Rough figures, taken from calculations and perturbed at random.

The metastable ε(3+/4+) − Ev obtained with approximate HSE06 for Si on Ga's site next to a vacancy of N in wurtzite GaN (P63mc) (remark: Si_Ga–v_N(+4) may not be converged) is about 0.5 eV.
Our approximate r2SCAN estimate of the metastable ε(2+/3+) − Ev for oxygen-site nitrogen in cassiterite (stannic oxide) is about 0.2 eV.
As for Ga on Sn's site next to N on O's site in rutile SnO2 (P42/mnm), the metastable ε(+/2+) − Ev with approximate r2SCAN comes out at 0.6 eV.
Method: approximate HSE06; property: metastable ε(−/0) − Ev; structure: a pair made of hafnium-site scandium and hafnium-site yttrium in polar orthorhombic hafnium dioxide (Pca21, #29) (remark: the host may rearrange around Sc_Hf–Y_Hf(0)); value: about 0.8 eV.
Next is Ta on Zr's site next to a vacancy of O in monoclinic ZrO2 (P21/c), where approximate r2SCAN puts the metastable ε(2−/−) − Ev at about 4.39 eV.
The approximate HSE06 data give the metastable ε(3+/4+) − Ev for a pair made of hafnium-site titanium and nitrogen at an interstitial site in baddeleyite-type hafnium dioxide (remark: Ti_Hf–N_i can rearrange into a lower defect) as about -0.02 eV.
For the metastable ε(+/2+) − Ev for C on O's site next to Sr on Zr's site in monoclinic ZrO2 (P21/c), the approximate HSE06 value is about 3.60 eV.
Approximate r2SCAN puts the metastable ε(−/0) − Ev for a pair made of gallium-site lithium and oxygen-site sulfur in monoclinic gallia at about 1.41 eV.
System: a pair made of oxygen-site carbon and a vacancy on the oxygen sublattice in ferroelectric orthorhombic hafnium dioxide; functional: approximate r2SCAN; metastable ε(2−/−) − Ev: 3.72 eV.
For N on O's site next to Y on Hf's site in monoclinic HfO2 (P21/c), approximate HSE06 gives the metastable ε(2−/−) − Ev as about 2.1 eV.
If approximate r2SCAN is used for a pair made of germanium-site hafnium and a vacancy on the germanium sublattice in α-quartz germanium oxide (remark: Hf_Ge–v_Ge(-4) may not be converged), the resulting metastable ε(4−/3−) − Ev is about 2.84 eV.
Our approximate HSE06 estimate of the metastable ε(2−/−) − Ev for hafnium-site calcium in m-hafnium dioxide is about 0.53 eV.
Entry for a pair made of zinc-site lithium and a vacancy on the oxygen sublattice in monoclinic indium gallium zinc oxide (P2/m, #10, alloy with ordered site occupancy): approximate PBE0 metastable ε(−/0) − Ev = about 3.17 eV.
The approximate HSE06 functional places the metastable ε(2−/−) − Ev for a pair made of aluminum-site carbon and aluminum-site gallium in sapphire (aluminium oxide) (remark: C_Al–Ga_Al(-1) has rearranged away from the named sites) at about 6.8 eV.
In the case of a pair made of indium-site zinc and a vacancy on the indium sublattice in bixbyite indium sesquioxide (Ia-3, #206), the metastable ε(3−/2−) − Ev from approximate HSE06 is 1.93 eV.
In the approximate r2SCAN description of a pair made of phosphorus-site carbon and phosphorus-site carbon in indium(III) phosphide, the metastable ε(+/2+) − Ev is about 0.3 eV.
